Neural-network predictions for materials that may not exist.

Compound, Symmetry, Functional, Result
V6ZnGa8Ni, "Pmn21, No. 31", ML-DFT (r2SCAN), bulk modulus K 122 GPa
Mn9Cr5O18, "Cmc21, No. 36", ML-r²SCAN+U, estimated electronic band gap 0.9 eV